Estimated by a model fitted to DFT

Crystal	Theory	Ideal work of separation (W_sep) [J/m^2]
L12 HfIr₃(110) on top of cubic Sr₃SnO(100)	surrogate r2SCAN+rVV10	2.73